Surrogate-model predictions

SiC (F-43m), W hopping via vacancies, 3C, on Si's site, paired with a vacancy of Si, charge 0 / surrogate HSE06 / migration enthalpy: 5.67 eV
GeO2 (P3121), migration of interstitial niobium, α-quartz, charge +3 / ML-estimated HSE06 / kinetic barrier to long-range diffusion: 1.22 eV
HfO2 (P21/c), vacancy-assisted Ni on Hf sites (with V_Hf) with charge +2, monoclinic / ML-HSE06 / migration barrier: 3.06 eV
tetragonal ZrO2, interstitial C atom in charge state +4 / ML-r2SCAN / migration barrier: 1.39 eV